Calculated results with some random noise added

Within approximate HSE06, Sn on In's site next to a vacancy of As in CuAu-I ordered InGaAs2 (an ordered alloy) is found to have a +2/0 ionization level above the VBM of 0.79 eV.

A vacant O site in bixbyite In2O3 (Ia-3) was studied in approximate HSE06, where its +2/+1 level relative to the VBM equals 2.68 eV.

Within approximate HSE06, the Al_Zr-H_i pair in monoclinic ZrO2 (P21/c) is found to have a reaction energy gain for Al_Zr(-1) + H_i(+1) → Al_Zr–H_i(0) of 0.88 eV.

Within approximate HSE06, one Sn atom in place of a host C atom and Be at a site normally held by C on neighbouring sites in C (Fd-3m) is found to have a binding energy of the complex formed via Be_C(+1) + Sn_C(0) → Be_C–Sn_C(+1) of 6.6 eV.